Surrogate-model predictions

ML-DFT-r2SCAN run on As₂ORa₂Zn₂ (P6₃/mmc) finished: strongest infrared line wavenumber = 396 cm^-1